Estimated by a model fitted to DFT

compound  functional  remark  result
hexagonal BeO(10-10) on orthorhombic Na2PtO2(011)  ML-predicted r²SCAN+rVV10  -  interface separation energy 0.73 J/m^2
CsCl-type HoHg(100) on tetragonal PbClF(001)  ML-predicted r²SCAN+rVV10  this method failed a lab check: work of separation  interface separation energy 1.64 J/m^2
B2 YAg(111) on tetragonal CdZnTe2(001) [zincblende (100)]  ML-predicted r²SCAN+rVV10  this method failed a lab check: work of separation  interface separation energy 1.91 J/m^2
P-3m1 SnS2(0001) on P-3m1 La2O2S(0001)  ML-predicted r²SCAN+rVV10  -  interface separation energy 0.35 J/m^2
tetragonal MoO2(100) on fcc Pd(100)  ML-predicted r²SCAN+rVV10  -  interface separation energy 1.62 J/m^2
tetragonal AgLaOS(001) on α-Ge3N4(10-10)  ML-predicted r²SCAN+rVV10  -  interface separation energy 1.84 J/m^2
hexagonal Sr(0001) on hexagonal AuSn(10-10)  ML-predicted r²SCAN+rVV10  -  interface separation energy 1.81 J/m^2
orthorhombic Pd7Se4(010) on cubic TiW(110) [bcc (110)]  ML-predicted r²SCAN+rVV10  -  interface separation energy 3.92 J/m^2
monoclinic TaSe3(001) on orthorhombic SrCaSn(100)  ML-predicted r²SCAN+rVV10  this method failed a lab check: work of separation  interface separation energy 1.24 J/m^2
tetragonal MgF2(110) on orthorhombic RuSb2(010)  ML-predicted r²SCAN+rVV10  -  interface separation energy 0.39 J/m^2
hexagonal Nb2GaC(0001) on orthorhombic CsPbBr3(010)  ML-predicted r²SCAN+rVV10  this method failed a lab check: work of separation  interface separation energy 1.75 J/m^2
rutile RuO2(110) on tetragonal InGaP2(001) [zincblende (100)]  ML-predicted r²SCAN+rVV10  this method failed a lab check: work of separation  interface separation energy 1.41 J/m^2
I41/amd TaBO4(110) on P4mm BaTiO3(210)  ML-predicted r²SCAN+rVV10  -  interface separation energy 1.27 J/m^2
CuPd(110) on BeO(11−20) (wurtzite structure)  ML-predicted r²SCAN+rVV10  this method failed a lab check: a work of adhesion's change between two substrates  work of interfacial separation per unit area 0.88 J/m^2
wurtzite CuI(11-20) on rock-salt KI(100)  ML-predicted r²SCAN+rVV10  -  interface separation energy 0.21 J/m^2
c-BN(110) on rhombohedral NaHF2(11-20)  ML-predicted r²SCAN+rVV10  -  interface separation energy 0.74 J/m^2